Machine-learning estimates for real and hypothetical materials (not first-principles results).

| compound | functional | remark | result |
|---|---|---|---|
| In0.3125Ga0.6875As0.8125Sb0.1875–In0.625Ga0.375As0.5P0.5 heterointerface on a (110) InP substrate | ML-HSE06 + spin-orbit coupling | this method failed a lab check | Ec(In0.625Ga0.375As0.5P0.5) - Ec(In0.3125Ga0.6875As0.8125Sb0.1875) 0.0 eV |
| Al0.9375Ga0.0625As0.0625Sb0.9375–InAlAs (In fraction 0.5) heterointerface on a (110) InAs substrate | ML-HSE06 + spin-orbit coupling | this method failed a lab check | Ec(In0.5Al0.5As) - Ec(Al0.9375Ga0.0625As0.0625Sb0.9375) -0.9 eV |
| InAs–MgSe heterointerface on a (001) InP substrate | ML-HSE06 + spin-orbit coupling | this method failed a lab check | Ec(MgSe) - Ec(InAs) 1.2 eV |
| GeSn (Sn fraction 0.125)–MgS heterointerface on a (001) Si0.75Ge0.25 substrate | ML-HSE06 + spin-orbit coupling | this method failed a lab check | Ec(MgS) - Ec(Ge0.875Sn0.125) 0.6 eV |
| AlGaN (Al fraction 0.375)–MgZnO (Mg fraction 0.125) heterointerface on a (0001) ZnO substrate | ML-HSE06 + spin-orbit coupling | this method failed a lab check | Ec(Mg0.125Zn0.875O) - Ec(Al0.375Ga0.625N) -0.6 eV |
| CdMgSe (Cd fraction 0.9375)–InAs heterointerface on a (001) InP0.875Sb0.125 substrate | ML-HSE06 + spin-orbit coupling | this method failed a lab check | Ec(InAs) - Ec(Cd0.9375Mg0.0625Se) -0.3 eV |
| GaSb–In0.125Al0.6875Ga0.1875Sb heterointerface on a (001) GaAs substrate | ML-HSE06 + spin-orbit coupling | this method failed a lab check | Ec(In0.125Al0.6875Ga0.1875Sb) - Ec(GaSb) -0.2 eV |
| In0.25Ga0.75As0.1875Sb0.8125–In0.625Al0.1875Ga0.1875As0.875Sb0.125 heterointerface on a (110) AlAs0.4375Sb0.5625 substrate | ML-HSE06 + spin-orbit coupling | this method failed a lab check | Ec(In0.625Al0.1875Ga0.1875As0.875Sb0.125) - Ec(In0.25Ga0.75As0.1875Sb0.8125) -0.4 eV |